* amorphous Si31Al10.3O21.1N37.6: ML-r2SCAN+rVV10 (remark: a learned potential made the glass) Young modulus 197 GPa
* YAl2GaN (space group Cmmm, no. 65): ML-r2SCAN K_0 107 GPa
* Ti3NbS6 (space group R-3, no. 148): ML-PBEsol intrinsic resistivity at 300 K 105 μΩ cm
* BaSrLaBiO6 (space group P222, no. 16): ML-r2SCAN shear modulus of elasticity 51 GPa
* AlGaP (Al fraction 0.625)/AlAsP (P fraction 0.0625) on GaAs(001): ML-HSE06 + spin-orbit coupling (remark: this method failed a lab check) conduction band offset ΔE_c (positive if lower in the first layer) 0.24 eV
* monolayer MoS2 on PdBi2: ML-r2SCAN+rVV10 with HSE06 band edges (remark: this method failed a lab check) n-SBH 0.24 eV
* K2AsO2F6 (space group P21): ML-r2SCAN hole effective mass 42 m0
* Au7Pt (space group Fm-3m, no. 225), V_Au× center, μ_Au at the Au-rich limit: ML-r2SCAN defect formation energy 0.42 eV